Machine-learning estimates, not calculations

diamond cubic elemental silicon, Li interstitial adjacent to a Mn interstitial by ML-HSE06 => E$_{bind}$ (Li$_{\mathrm{i}}^{1+}$ + Mn$_{\mathrm{i}}^{0}$ + e⁻ -> (Li$_{\mathrm{i}}$-Mn$_{\mathrm{i}}$)$^{0}$, energy released on pairing) 0.49 eV
BN (boron nitride) (F$\bar{4}$3m), diffusion of interstitial Ca, zinc-blende, +2 charge state by ML-predicted HSE06 => migration barrier 2.04 eV
GeO$_{2}$ (germanium oxide) (P3$_{1}$21), diffusion of interstitial N, α-quartz, +1 charge state by surrogate r²SCAN => migration barrier 1.38 eV
SiC (carborundum) (P6$_{3}$mc), vacancy-assisted diffusion of substitutional Li on Si sites, 4H, +1 charge state by surrogate r²SCAN => migration barrier 4.21 eV
bixbyite In2O3 (Ia-3), As on In's site next to Mo on In's site by surrogate HSE06 (remark: shallow levels aren't counted) => E(3+/2+) - E$_{VBM}$ 1.69 eV
ordered Hf$_{0.5}$Zr$_{0.5}$O$_{2}$ (Pc), substitutional In on the Zr site adjacent to substitutional La on the Zr site, alloy with ordered site occupancy by estimated HSE06 => E$_{bind}$ (In$_{\mathrm{Zr}}^{1+}$ + La$_{\mathrm{Zr}}^{1+}$ -> (In$_{\mathrm{Zr}}$-La$_{\mathrm{Zr}}$)$^{2+}$, energy released on pairing) 0.87 eV
m-zirconium oxide, substitutional Hf on the Zr site adjacent to a Co interstitial by surrogate HSE06 => E$_{bind}$ (Hf$_{\mathrm{Zr}}^{0}$ + Co$_{\mathrm{i}}^{1+}$ -> (Hf$_{\mathrm{Zr}}$-Co$_{\mathrm{i}}$)$^{1+}$, energy released on pairing) 0.01 eV
HfO$_{2}$ (hafnium dioxide) (Pca2$_{1}$), substitutional As on the Hf site adjacent to a H interstitial by estimated HSE06 => E$_{bind}$ (As$_{\mathrm{Hf}}^{1-}$ + H$_{\mathrm{i}}^{1+}$ -> (As$_{\mathrm{Hf}}$-H$_{\mathrm{i}}$)$^{0}$, energy released on pairing) 0.81 eV
low quartz (silicon dioxide), substitutional Fe on the Si site adjacent to substitutional Te on the O site by estimated HSE06 => E$_{bind}$ (Fe$_{\mathrm{Si}}^{1+}$ + Te$_{\mathrm{O}}^{1+}$ -> (Fe$_{\mathrm{Si}}$-Te$_{\mathrm{O}}$)$^{2+}$, energy released on pairing) 2.97 eV
bromellite (beryllia), substitutional Ca on the Be site adjacent to substitutional Fe on the Be site by ML-HSE06 => E$_{bind}$ (Ca$_{\mathrm{Be}}^{0}$ + Fe$_{\mathrm{Be}}^{1+}$ -> (Ca$_{\mathrm{Be}}$-Fe$_{\mathrm{Be}}$)$^{1+}$, energy released on pairing) 0.22 eV
β-Ga2O3 (C2/m), Sc on Ga's site next to interstitial Fe by ML-predicted HSE06 => E$_{bind}$ (Sc$_{\mathrm{Ga}}^{0}$ + Fe$_{\mathrm{i}}^{1+}$ -> (Sc$_{\mathrm{Ga}}$-Fe$_{\mathrm{i}}$)$^{1+}$, energy released on pairing) 0.04 eV
cubic yttrium(III) oxide, substitutional B on the Y site adjacent to substitutional Ta on the Y site by estimated HSE06 => E$_{bind}$ (neutral pair from neutral constituents, energy released on pairing) 0.92 eV
cubic diamond (carbon), substitutional Cl dopant adjacent to a substitutional Ti dopant by ML-estimated HSE06 => E$_{bind}$ (Cl$_{\mathrm{C}}^{1-}$ + Ti$_{\mathrm{C}}^{0}$ -> (Cl$_{\mathrm{C}}$-Ti$_{\mathrm{C}}$)$^{1-}$, energy released on pairing) 2.74 eV
zincblende cadmium(II) telluride (F$\bar{4}$3m), substitutional O on the Te site adjacent to a Fe interstitial by ML-predicted HSE06 => E$_{bind}$ (neutral pair from neutral constituents, energy released on pairing) 0.22 eV
MgO (magnesia) (Fm$\bar{3}$m), substitutional Ca on the Mg site adjacent to a Co interstitial by estimated HSE06 => E$_{bind}$ (Ca$_{\mathrm{Mg}}^{0}$ + Co$_{\mathrm{i}}^{0}$ -> (Ca$_{\mathrm{Mg}}$-Co$_{\mathrm{i}}$)$^{0}$, energy released on pairing) 0.23 eV
beta-trisilicon tetranitride, substitutional Ti on the Si site adjacent to a Mn interstitial by ML-estimated HSE06 => E$_{bind}$ (Ti$_{\mathrm{Si}}^{0}$ + Mn$_{\mathrm{i}}^{2+}$ -> (Ti$_{\mathrm{Si}}$-Mn$_{\mathrm{i}}$)$^{2+}$, energy released on pairing) 0.41 eV
w-aluminium nitride, substitutional Fe on the Al site adjacent to a Na interstitial by surrogate HSE06 => E$_{bind}$ (Fe$_{\mathrm{Al}}^{1-}$ + Na$_{\mathrm{i}}^{1+}$ + e⁻ -> (Fe$_{\mathrm{Al}}$-Na$_{\mathrm{i}}$)$^{1-}$, energy released on pairing) 1.09 eV
molybdenite (molybdenum(IV) sulfide) (P6$_{3}$/mmc), substitutional Hf on the Mo site adjacent to a Ni interstitial by estimated HSE06 => E$_{bind}$ (Hf$_{\mathrm{Mo}}^{1-}$ + Ni$_{\mathrm{i}}^{1+}$ -> (Hf$_{\mathrm{Mo}}$-Ni$_{\mathrm{i}}$)$^{0}$, energy released on pairing) 0.87 eV
zinc-blende GaAs (F-43m), N on As's site next to interstitial Cr by ML-predicted HSE06 => E$_{bind}$ (N$_{\mathrm{As}}^{0}$ + Cr$_{\mathrm{i}}^{0}$ -> (N$_{\mathrm{As}}$-Cr$_{\mathrm{i}}$)$^{0}$, energy released on pairing) 0.44 eV
GaP (F-43m), N migration by the vacancy mechanism, zinc-blende, on P's site, paired with a vacancy of P, charge +1 by ML-estimated r²SCAN => migration barrier 2.74 eV
zinc-blende InP (F-43m), Al on In's site next to Mo on In's site by surrogate HSE06 => E$_{bind}$ (Al$_{\mathrm{In}}^{0}$ + Mo$_{\mathrm{In}}^{3+}$ -> (Al$_{\mathrm{In}}$-Mo$_{\mathrm{In}}$)$^{3+}$, energy released on pairing) -0.12 eV
Sc$_{2}$O$_{3}$ (scandium(III) oxide) (Ia$\bar{3}$), vacancy-assisted diffusion of substitutional S on O sites, bixbyite, neutral by ML-HSE06 => migration barrier 3.16 eV
Ti (titanium) (P6$_{3}$/mmc), vacancy-assisted diffusion of substitutional K on Ti sites, hcp by surrogate r²SCAN => migration barrier 1.22 eV
hexagonal gallium(III) nitride, substitutional Be on the Ga site adjacent to a K interstitial by ML-estimated HSE06 => E$_{bind}$ (neutral pair from neutral constituents, energy released on pairing) 3.69 eV
ceria (CeO2) (Fm-3m), Hf on Ce's site next to interstitial vanadium (V, which isn't a vacancy) by ML-predicted HSE06 => E$_{bind}$ (Hf$_{\mathrm{Ce}}^{0}$ + vanadium$_{\mathrm{i}}^{1+}$ -> (Hf$_{\mathrm{Ce}}$-vanadium$_{\mathrm{i}}$)$^{1+}$, energy released on pairing) 0.65 eV
fluorite calcium difluoride, substitutional Y on the Ca site adjacent to substitutional Zn on the Ca site by surrogate HSE06 => E$_{bind}$ (Y$_{\mathrm{Ca}}^{1+}$ + Zn$_{\mathrm{Ca}}^{0}$ -> (Y$_{\mathrm{Ca}}$-Zn$_{\mathrm{Ca}}$)$^{1+}$, energy released on pairing) 0.21 eV
alpha-aluminium oxide (R$\bar{3}$c), substitutional Ca on the Al site adjacent to substitutional Mo on the Al site by ML-HSE06 (remark: shallow levels aren't counted) => E(1-/2-) - E$_{VBM}$ 6.71 eV
ZnS (zinc(II) sulfide) (F$\bar{4}$3m), diffusion of interstitial Li, zinc-blende, +1 charge state by ML-predicted HSE06 => migration barrier 0.59 eV
zinc-blende AlAs (F-43m), interstitial H next to interstitial Li by ML-predicted HSE06 (remark: shallow levels aren't counted) => E(2+/0) - E$_{VBM}$ 0.51 eV
zincite (zinc(II) oxide), substitutional Ga on the Zn site adjacent to substitutional La on the Zn site by ML-estimated HSE06 => E$_{bind}$ (neutral pair from neutral constituents, energy released on pairing) -0.39 eV
tetragonal strontium titanium oxide (I4/mcm), substitutional B on the Sr site adjacent to substitutional Mg on the Ti site by ML-estimated HSE06 => E$_{bind}$ (B$_{\mathrm{Sr}}^{1-}$ + Mg$_{\mathrm{Ti}}^{2-}$ -> (B$_{\mathrm{Sr}}$-Mg$_{\mathrm{Ti}}$)$^{3-}$, energy released on pairing) 0.12 eV